Within ML-r²SCAN+rVV10, Cu2NdSn2(100) surface in #12 is found to have a surface formation energy of 1.25 J/m2.

Within ML-r2SCAN meta-GGA, a (0001) slab of Hf<sub>2</sub>PdPt in P-3m1, no. 164 is found to have a surface formation energy of 1.57 J/m2.

the interface of In<sub>0.625</sub>Ga<sub>0.375</sub>As<sub>0.125</sub>P<sub>0.875</sub> with In<sub>0.375</sub>Al<sub>0.625</sub>As<sub>0.125</sub>P<sub>0.875</sub> grown on InP(001) was studied in ML-HSE06+SOC (remark: this method failed a lab check), where its E<sub>c</sub>(In<sub>0.375</sub>Al<sub>0.625</sub>As<sub>0.125</sub>P<sub>0.875</sub>) - E<sub>c</sub>(In<sub>0.625</sub>Ga<sub>0.375</sub>As<sub>0.125</sub>P<sub>0.875</sub>) equals 0.25 eV.

A (01-1) slab of C<sub>16</sub>H<sub>12</sub>BrClO<sub>2</sub>S in P1, no. 1 (from the bulk band edges) was studied in ML-r2SCAN meta-GGA, where its E<sub>vac</sub> − E<sub>VBM</sub> equals 5.49 eV.

the a-Tb<sub>0.7</sub>P<sub>0.3</sub>O<sub>1.1</sub>N<sub>0.47</sub>/Ga<sub>2</sub>AsP insulator-semiconductor interface was studied in ML-r²SCAN with hybrid band edges (remark: a learned potential made the glass; this method failed a lab check; 4f levels left out), where its conduction band discontinuity (Tb<sub>0.7</sub>P<sub>0.3</sub>O<sub>1.1</sub>N<sub>0.47</sub> relative to Ga<sub>2</sub>AsP) equals 1.74 eV.

Within ML-r2SCAN meta-GGA, Ba4Sr8Te12O39 in Pmmn is found to have a predicted band gap E<sub>g</sub> of 2.20 eV.

BaCaS<sub>2</sub> in P6<sub>3</sub>/mmc, no. 194 was studied in ML-r2SCAN meta-GGA, where its high-frequency dielectric constant ε<sub>∞</sub> (r2SCAN) equals 4.59.

Within ML-r²SCAN+rVV10 with HSE06 band edges, Ta(110)/ZrO2-terminated BaZrO<sub>3</sub>(001) is found to have a Schottky barrier Φ<sub>n</sub> of 0.88 eV.

Within ML-r²SCAN with HSE06's shift, amorphous As21Ga6Te54Se19 (remark: a learned potential made the glass; this method failed a lab check) is found to have a predicted E<sub>Tauc</sub> of 0.76 eV.

Within ML-r²SCAN with HSE06 band edges, the YIn<sub>3</sub>/H-terminated diamond(110) interface (remark: this method failed a lab check) is found to have a Schottky barrier Φ<sub>n</sub> of 4.80 eV.

Within ML-r2SCAN meta-GGA, a (101) slab of Ir<sub>5</sub>Ag<sub>2</sub>Ga in I4/mcm, no. 140 is found to have a work function of 4.75 eV.

Within ML-r2SCAN meta-GGA, Ra<sub>2</sub>RhNbO<sub>6</sub> in Fm-3m, no. 225 (remark: without LO-TO splitting) is found to have an ω<sub>max</sub>(Γ) of 756 1/cm.

KNaLa<sub>2</sub>TiVO<sub>8</sub> in P4mm, no. 99 was studied in ML-r2SCAN meta-GGA, where its enthalpy of formation equals -3.08 eV atom⁻¹.

Within ML-G0W0 with spin-orbit coupling, NaSmS<sub>2</sub> in Im-3m, no. 229 (remark: 4f levels left out) is found to have a predicted band gap E<sub>g</sub> of 3.46 eV.

the interface of Sn<sub>0.03125</sub>Ge<sub>0.96875</sub> with Si<sub>0.28125</sub>Ge<sub>0.71875</sub> grown on Si<sub>0.75</sub>Ge<sub>0.25</sub>(001) was studied in ML-HSE06+SOC (remark: this method failed a lab check), where its E<sub>v</sub>(Sn<sub>0.03125</sub>Ge<sub>0.96875</sub>) - E<sub>v</sub>(Si<sub>0.28125</sub>Ge<sub>0.71875</sub>) equals 0.34 eV.

amorphous Ti1O0.8N0.8 on InP was studied in ML-r²SCAN with hybrid band edges (remark: a learned potential made the glass; this method failed a lab check), where its conduction band discontinuity (Ti<sub>1</sub>O<sub>0.8</sub>N<sub>0.8</sub> relative to InP) equals 0.73 eV.